None of the values below was calculated or measured; each is a machine-learned estimate of what the named method would yield. Some random noise has been added.

Q: What is the ML-r2SCAN+rVV10 work of separation (relaxed, with the impurity staying on whichever surface gives the lower energy) for Hf-terminated HfB2(0001) (aluminium diboride structure) covered first with H impurities at 5.2e14 cm⁻² and then with Pb(111) (remark: this method has passed no lab check, and failed one on pairs that react)? A: 1.86 J/m^2.
We report the ML-DFT (r2SCAN) film-substrate work of separation (including relaxation, with the impurity remaining on the surface where it is more stable) for Ni(111) on PtCoO2(01-12) (delafossite structure) with F at an areal density of 4.3 nm^-2 trapped beneath the film (remark: not checked against measurements) as about 1.47 J/m^2.
The ML-r2SCAN+rVV10 interfacial work of separation (both surfaces relaxed, impurity retained by the one that binds it more strongly) for Mo-terminated Mo2B(001) (CuAl2 structure) covered first with O at a dose of 1.1e15 cm^-2 and then with Y(0001) (remark: this method has passed no lab check, and failed one on pairs that react) is 1.50 J/m^2.
In ML-DFT (r2SCAN), the relaxed separation work associated with the Al(111)/AlF3(01-12) (rhombohedral trifluoride structure) junction incorporating 4.9 atoms of B per square nanometre (remark: not checked against measurements) is 0.6 J/m^2.
Estimated relaxed interfacial work of separation for an interface holding 1.4e15 atoms/cm² of F between NiAl(110) and Ta2C(01-11) (anti-CdI2 structure) (remark: this method has passed no lab check, and failed one on pairs that react) (ML-r2SCAN+rVV10): about 1.00 J/m^2.
Based on ML-DFT (r2SCAN), the work of separation for N-terminated Ta2N(11-21) (ε-Fe2N structure) covered first with N at 1.62 monolayer coverage and then with Ca(111) (remark: not checked against measurements) is estimated at 0.7 J/m^2.
